Crystal  Symmetry  Theory  Result
Zr₂SbN  Cmcm, orthorhombic  ML-r²SCAN  root mean square (RMS) electron velocity on the Fermi surface 4.84 ×10⁵ m/s
CuTa₄As  I422, tetragonal  ML-r²SCAN  real dielectric function ε_1(633 nm) 6.3
CdBaOTe  P6₃mc, hexagonal  ML-r2SCAN and r2SCAN+rVV10  below-bandgap Fresnel reflectance 0.164
SnTi₇Zn₁₆O₃₂  C2/m, monoclinic  ML-r²SCAN  maximum IR mode intensity 5188 km/mol
Cr₂Zn₃La₄Hg₆O₂₀  P1, triclinic  ML-r²SCAN  spacing of the two lowest conduction bands in the spin channel of the CBM 0.08 eV
YAu2Ni2  I4/mmm  ML-r²SCAN  first (lowest) plasmon energy 10.9 eV
Sr4Al6O12S  I-43m  ML-r²SCAN  largest shear piezoelectric strain coefficient 13.9 pC/N
HgAuCo₂  P4/mmm, tetragonal  ML-r²SCAN  volume per atom 15.5 Å3/atom
K₂HfBr₆ (potassium hexabromohafnate)  Fm-3m, cubic  ML-HSE06  birefringence Δn 0.001
Cd₀.₈₁₂₅Zn₀.₁₈₇₅Se/AlSb heterostructure (substrate: InP(001))  -  ML-HSE06+SOC  predicted band gap E_g of Zn₀.₁₈₇₅Cd₀.₈₁₂₅Se 1.45 eV
YLiCs₂F₆  P-3m1, trigonal  ML-r²SCAN  bulk modulus B 26 GPa
AlBaHf  Amm2, orthorhombic  ML-r²SCAN  cohesive energy with SOC 3.97 eV/atom